Task: estimate the ML-r²SCAN+rVV10 with HSE06 band edges result for the TaAs (001)/Zr2N2S (10-10) interface (remark: this method failed a lab check).
Answer: electron barrier height 0.1 eV

Task: estimate the ML-r²SCAN+rVV10 with HSE06 band edges result for the CuTe (001)/BaCu2O2 (100) interface (remark: this method failed a lab check).
Answer: electron barrier height 1.9 eV

Task: estimate the ML-r²SCAN+rVV10 with HSE06 band edges result for the AuSn (10-10)/YAlO3 (001) interface (remark: this method failed a lab check).
Answer: electron barrier height 3.5 eV

Q: What does ML-r²SCAN+rVV10 with HSE06 band edges give for the Ag (111)/SrV2O6 (010) (C222_1) interface (remark: this method failed a lab check)?
A: The electron barrier height is 0.5 eV.

Task: estimate the ML-r²SCAN+rVV10 with HSE06 band edges result for the TiW (110) [bcc (110)]/La2TiO5 (010) interface (remark: this method failed a lab check).
Answer: electron barrier height 0.8 eV

Q: What does ML-r²SCAN+rVV10 with HSE06 band edges give for the LiGa (111)/AlN (10-10) interface, fit 2 (remark: this method failed a lab check)?
A: The electron barrier height is 2.6 eV.

Task: estimate the ML-r²SCAN+rVV10 with HSE06 band edges result for Pm-3m YbPd(111) on C2/m AlNbO4(001) (remark: this method failed a lab check).
Answer: electron barrier height 0.4 eV

Q: What does ML-r²SCAN+rVV10 with HSE06 band edges give for the Mo3B2 (110)/CsF (100) interface (remark: this method failed a lab check)?
A: The electron barrier height is 1.8 eV.

Task: estimate the ML-r²SCAN+rVV10 with HSE06 band edges result for the SrPd2 (111)/SnO2 (110) interface, fit 3 (remark: this method failed a lab check).
Answer: electron barrier height -0.4 eV

Task: estimate the ML-r²SCAN+rVV10 with HSE06 band edges result for the TiAl (001)/HfPdSn (100) interface (remark: this method failed a lab check).
Answer: electron barrier height 0.2 eV

Q: What does ML-r²SCAN+rVV10 with HSE06 band edges give for the Ti2AlC (0001)/SrO (100) interface (remark: this method failed a lab check)?
A: The electron barrier height is 0.5 eV.

Task: estimate the ML-r²SCAN+rVV10 with HSE06 band edges result for the Ir (111)/Cu2O (111) interface (remark: this method failed a lab check).
Answer: electron barrier height 1.0 eV